Surrogate-model predictions

Compound & Symmetry & Case & Method & Remark & Result \\
\hline
α-GaN & - & Ga_i-H_i complex & ML-predicted HSE06 & shallow levels aren't counted & ε(+4/+2) referenced to the valence band edge 0.91 eV \\
wurtzite ZnO & - & first-neighbour pair formed by one Fe atom in an interstitial position and one Zn atom in place of a host O atom & ML-HSE06 & shallow levels aren't counted & position of the +1/0 level above the VBM 2.44 eV \\
ferroelectric orthorhombic HfO2 & - & vacant O site beside substitutional W on the Hf sublattice & ML-estimated HSE06 & shallow levels aren't counted & thermodynamic +4/+3 level above the valence band 2.64 eV \\
zinc-blende CdTe & - & complex of F replacing a Te atom and substitutional Zn on the Cd sublattice & ML-HSE06 & shallow levels aren't counted & transition level for +1/-1 relative to the VBM 1.47 eV \\
cubic GaP & - & Fe_i interstitial paired with a H_i interstitial & ML-HSE06 & shallow levels aren't counted & +1/0 thermodynamic level (from VBM) 0.76 eV \\
HfZrO4 & Pc & V_Hf-V_Zr complex, an ordered alloy & ML-estimated HSE06 & shallow levels aren't counted & ε(-4/-6) − E_V 2.47 eV \\
ceria (CeO2) & Fm-3m & Ca_Ce-Cd_Ce complex & surrogate HSE06 & shallow levels aren't counted & transition level above valence band (+1/0) 0.58 eV \\
CaF2 & Fm-3m & Li interstitial immediately neighbouring the Ge_Ca substitutional defect & ML-estimated HSE06 & shallow levels aren't counted & transition level for -1/-3 relative to the VBM 8.96 eV \\
θ-Al2O3 & - & complex of an In atom occupying an Al site and an extra, interstitial C atom & ML-estimated HSE06 & shallow levels aren't counted & +1/0 level relative to the VBM 3.12 eV \\
cubic Y2O3 & - & Sc at a site normally held by Y with F occupying one O site as its nearest neighbour & ML-estimated HSE06 & shallow levels aren't counted & thermodynamic -1/-2 level above the valence band 5.63 eV \\
monoclinic ZrO2 & - & N on O's site next to Zn on Zr's site & ML-HSE06 & shallow levels aren't counted & 0/-3 level relative to the VBM 2.56 eV \\
rock-salt MgO & - & B on Mg's site next to Y on Mg's site & estimated HSE06 & shallow levels aren't counted & thermodynamic -1/-2 level above the valence band 6.39 eV \\
diamond cubic Si & Fd-3m & Au_Si-Zn_Si complex & surrogate HSE06 & shallow levels aren't counted & thermodynamic charge transition level (-1/-2) from the valence band 1.11 eV \\
zinc-blende BAs & - & complex of Na at a B site and a H_i interstitial & estimated HSE06 & shallow levels aren't counted & 0/-1 charge-state transition energy above the VBM 0.6 eV \\
cubic BN & - & Hf_B substitutional defect next to a vacant B site & ML-HSE06 & shallow levels aren't counted & ε(0/-1) above the valence band maximum 2.55 eV \\
quartz-type GeO2 & - & substitutional indium on the germanium sublattice beside cadmium on the germanium site & surrogate HSE06 & shallow levels aren't counted & E(-1/-2) − E_VBM 2.86 eV \\
rhombohedral LaAlO3 & - & Sn atom occupying a La site beside K replacing an Al atom & estimated HSE06 & shallow levels aren't counted & ε(+2/+1) − E_V 0.42 eV \\
zinc-blende InP & F-43m & complex of a phosphorus vacancy and a lithium interstitial & ML-estimated HSE06 & shallow levels aren't counted & location of ε(+2/0) above the valence band edge 0.79 eV \\
4H-SiC & - & Mg on Si's site next to interstitial Na & ML-predicted HSE06 & shallow levels aren't counted & E(0/-1) − E_VBM 0.7 eV \\
ZrSiO4 & I41/amd & nearest-neighbor pair of a Ga_O substitution and Al on the Si site & surrogate HSE06 & shallow levels aren't counted & -1/-2 charge-state transition energy above the VBM 4.32 eV \\
anatase TiO2 & I41/amd & Be on Ti's site next to Ta on Ti's site & ML-predicted HSE06 & shallow levels aren't counted & +2/+1 level, VBM-referenced 0.7 eV \\
diamond & - & S-on-C substitution directly beside Cl at an interstitial site & ML-HSE06 & shallow levels aren't counted & E(0/-1) − E_VBM 4.29 eV \\
zinc-blende SiGe & F-43m & tungsten substituting for germanium beside boron replacing a germanium atom, an ordered alloy & ML-estimated HSE06 & shallow levels aren't counted & ε(+1/0) referenced to the valence band edge 0.69 eV \\
zinc-blende GaAs & - & complex of Ta at a Ga site and Te replacing an As atom & ML-estimated HSE06 & shallow levels aren't counted & location of ε(+3/+2) above the valence band edge 0.13 eV \\
β-Ga2O3 & C2/m & Ag at a site normally held by Ga adjacent to Fe occupying one Ga site & ML-HSE06 & shallow levels aren't counted & energy of the -1/-2 transition above the valence band top 2.11 eV \\
β-Si3N4 & - & complex of a V_N vacancy and an oxygen interstitial & ML-predicted HSE06 & shallow levels aren't counted & +1/-1 charge-state transition energy above the VBM 1.88 eV \\
wurtzite AlN & - & Si substituting for N paired with substitutional Hf on the Al site at nearest-neighbour distance & surrogate HSE06 & shallow levels aren't counted & transition level for +2/+1 relative to the VBM 1.54 eV \\
InGaZnO4 & P2/m & Ge substituting for Zn adjacent to Ge occupying one Zn site, an ordered alloy & surrogate HSE06 & shallow levels aren't counted & +4/+2 charge-state transition energy above the VBM 2.9 eV \\
bixbyite In2O3 & - & nearest-neighbour configuration of the Te_O substitutional defect and the V_O defect & ML-HSE06 & shallow levels aren't counted & (+4/+2) level measured from the valence band maximum 0.73 eV \\
2H-WSe2 & P63/mmc & complex of F substituting for Se and a W_i interstitial & ML-predicted HSE06 & shallow levels aren't counted & +2/+1 level, VBM-referenced 0.08 eV \\
tetragonal SrTiO3 & I4/mcm & substitutional C on the O site in the first coordination shell of Sc on the Ti sublattice & ML-estimated HSE06 & shallow levels aren't counted & transition level for -1/-2 relative to the VBM 2.8 eV \\
tetragonal rutile SnO2 & - & tantalum substituting for tin next to a nickel interstitial & ML-predicted HSE06 & shallow levels aren't counted & ε(+3/+2) referenced to the valence band edge 1.58 eV \\